{"formula": "Ca2La2Ag2Te3Se3", "sg": "P21/m", "xc": "ML-r2SCAN+rVV10 and r2SCAN", "highest polar longitudinal frequency [cm-1]": 219}
{"formula": "O₈Se₂Zr", "sg": "C2/m", "xc": "ML-r2SCAN and r2SCAN+rVV10", "highest polar longitudinal frequency [cm-1]": 1042}
{"formula": "ZnGa2TeSe3", "sg": "P1", "xc": "ML-r2SCAN and r2SCAN+rVV10", "highest polar longitudinal frequency [cm-1]": 268}
{"formula": "NaBiO2", "sg": "R-3m", "xc": "ML-r2SCAN+U and HSE06", "highest polar longitudinal frequency [cm-1]": 516}
{"formula": "GeHg₂Mg₄S₈", "sg": "P1̄", "xc": "ML-r2SCAN+rVV10 and r2SCAN", "highest polar longitudinal frequency [cm-1]": 442}
{"formula": "Sr3Mg2Au2As4", "sg": "P-3m1", "xc": "ML-r2SCAN meta-GGA", "highest polar longitudinal frequency [cm-1]": 279}
{"formula": "Mg2HgSe3", "sg": "I-4m2", "xc": "ML-r2SCAN+rVV10 and r2SCAN", "highest polar longitudinal frequency [cm-1]": 326}
{"formula": "NaCuZrSe3", "sg": "Cmcm", "xc": "ML-r2SCAN meta-GGA", "highest polar longitudinal frequency [cm-1]": 247}
{"formula": "Na2Ca4Nb2N2O13", "sg": "R-3m", "xc": "ML-r2SCAN meta-GGA", "highest polar longitudinal frequency [cm-1]": 1406}
{"formula": "Ag₂CdSe₂SnTe₂", "sg": "P1̄", "xc": "ML-r2SCAN+rVV10 and r2SCAN", "highest polar longitudinal frequency [cm-1]": 228}
{"formula": "ordered Rb₀.₇₅Na₀.₂₅AuICl₃", "sg": "P2", "xc": "ML-r2SCAN+rVV10 and r2SCAN", "highest polar longitudinal frequency [cm-1]": 347}
{"formula": "O₆RaRu₂", "sg": "P3̄1m", "xc": "ML-r2SCAN meta-GGA", "highest polar longitudinal frequency [cm-1]": 664}